an ML model of a dielectric-dependent hybrid + SOC gives β-Al0.5Ga1.5O3/β-Al0.5In0.5GaO3 on β-Al0.5Ga1.5O3(010) (remark: this method failed a lab check) an electron barrier from the first layer into the second of -0.67 eV.
an ML model of a dielectric-dependent hybrid + SOC gives the KTaO3/LaSc0.5Ga0.5O3 interface on a (001) SrTiO3 substrate (remark: this method failed a lab check) an electron barrier from the first layer into the second of 3.04 eV.
an ML model of a dielectric-dependent hybrid + SOC predicts that the β-Ga0.75Al1.25O3/β-Al1.25In0.5Ga0.25O3 interface on a (010) β-Ga2O3 substrate (remark: this method failed a lab check) has an electron barrier from the first layer into the second of -0.90 eV.
an ML model of a dielectric-dependent hybrid + SOC predicts that the β-Al0.75In0.5Ga0.75O3/β-Ga0.5Al1.5O3 interface on a (001) β-Ga2O3 substrate (remark: this method failed a lab check) has an electron barrier from the first layer into the second of 1.20 eV.
an ML model of a dielectric-dependent hybrid + SOC gives the β-AlGaO3/β-Ga1.25Al0.75O3 interface on a (−201) β-Al0.5In0.25Ga1.25O3 substrate (remark: this method failed a lab check) an electron barrier from the first layer into the second of -0.25 eV.
an ML model of a dielectric-dependent hybrid + SOC predicts that the KSb0.25Ta0.75O3/BaTi0.75Zr0.25O3 interface on a (001) BaTiO3 substrate (remark: this method failed a lab check) has an electron barrier from the first layer into the second of -0.30 eV.
an ML model of a dielectric-dependent hybrid + SOC gives the β-Ga1.25Al0.75O3/β-Ga0.75Al1.25O3 interface on a (−201) β-Al0.5Ga1.5O3 substrate (remark: this method failed a lab check) an electron barrier from the first layer into the second of 0.46 eV.
an ML model of a dielectric-dependent hybrid + SOC gives the PbSn0.75Zr0.25O3/CaSnO3 interface on a (001) LaInO3 substrate (remark: this method failed a lab check) an electron barrier from the first layer into the second of -0.37 eV.
an ML model of a dielectric-dependent hybrid + SOC gives KTa0.25Nb0.75O3/SrTiO3 on PrScO3(001) (remark: this method failed a lab check) an electron barrier from the first layer into the second of 0.53 eV.
an ML model of a dielectric-dependent hybrid + SOC predicts that the Sr0.5Ba0.5TiO3/KNb0.75Ta0.25O3 interface on a (001) SrTiO3 substrate (remark: this method failed a lab check) has an electron barrier from the first layer into the second of -0.55 eV.
an ML model of a dielectric-dependent hybrid + SOC predicts that the Pb0.5Sr0.5GeO3/LaIn0.5Al0.5O3 interface on a (001) NdScO3 substrate (remark: this method failed a lab check) has an electron barrier from the first layer into the second of 3.95 eV.
an ML model of a dielectric-dependent hybrid + SOC gives β-Al1.25In0.25Ga0.5O3/β-Al1.5In0.5O3 on β-Al0.75In0.25GaO3(010) (remark: this method failed a lab check) an electron barrier from the first layer into the second of 0.06 eV.